Estimates from a network trained on simulations for materials that may not exist (not simulated directly).

amorphous As21Sb7Se72
functional: an ML model of a learned potential
density ρ: 4.41 g/cm^3

amorphous As20Si35S45
functional: an ML model of a learned potential
density ρ: 2.26 g/cm^3

amorphous Ge26Sb20Si22Se32
functional: an ML model of a learned potential
density ρ: 4.47 g/cm^3

amorphous 42.9Ta2O5-38.6SiO2-18.6TiO2 (mol%)
functional: an ML model of a learned potential
density ρ: 5.12 g/cm^3

amorphous Al49Se40Ta11 oxide
functional: an ML model of a learned potential
density ρ: 3.76 g/cm^3

amorphous Se91Sc9 oxynitride with 12% N
functional: an ML model of a learned potential
density ρ: 3.76 g/cm^3

amorphous Si0.83Sr0.17O1.073N0.505
functional: an ML model of a learned potential
density ρ: 2.94 g/cm^3

amorphous Si20Sb3Te53Se24
functional: an ML model of a learned potential
density ρ: 4.45 g/cm^3

amorphous Si0.51Ti0.25Sc0.24O1.209N0.447
functional: an ML model of a learned potential
density ρ: 3.22 g/cm^3

amorphous Si43Y41Al16 oxynitride with 27% N
functional: an ML model of a learned potential
density ρ: 3.90 g/cm^3

amorphous 38Ta2O5-33Al2O3-29La2O3 (mol%)
functional: an ML model of a learned potential
density ρ: 6.09 g/cm^3

amorphous Ga13Sb11Se69S7
functional: an ML model of a learned potential
density ρ: 4.52 g/cm^3

amorphous Ge50Sc33Y17 oxynitride with 7% N
functional: an ML model of a learned potential
density ρ: 4.13 g/cm^3

amorphous As27Ge22Ga16S35
functional: an ML model of a learned potential
density ρ: 4.00 g/cm^3

amorphous Si0.48La0.41Al0.11O1.244N0.331
functional: an ML model of a learned potential
density ρ: 4.46 g/cm^3

amorphous Si0.66Al0.34O1.569N0.174
functional: an ML model of a learned potential
density ρ: 2.48 g/cm^3

amorphous Sr38Ge33Y29 oxide
functional: an ML model of a learned potential
density ρ: 4.44 g/cm^3

amorphous Ta0.75Si0.25O1.212N0.775
functional: an ML model of a learned potential
density ρ: 6.09 g/cm^3

amorphous Sb56Al24Ta20 oxynitride with 33% N
functional: an ML model of a learned potential
density ρ: 5.51 g/cm^3

amorphous S37Ge13Se50
functional: an ML model of a learned potential
density ρ: 3.25 g/cm^3

amorphous Se57S43
functional: an ML model of a learned potential
density ρ: 3.20 g/cm^3

amorphous Sb37Ge17Te38S8
functional: an ML model of a learned potential
density ρ: 5.64 g/cm^3

amorphous Ge35Ga7S58
functional: an ML model of a learned potential
density ρ: 3.27 g/cm^3

amorphous Al0.57Si0.43O0.949N0.511
functional: an ML model of a learned potential
density ρ: 2.84 g/cm^3